Predictions of a model fitted to DFT for known or invented materials.

Task: estimate the ML-r2SCAN+rVV10 shifted to the HSE06 gap result for C8H14Br2P2O2 (P2_1/c).
Answer: predicted absorption edge offset above Eg 0.08 eV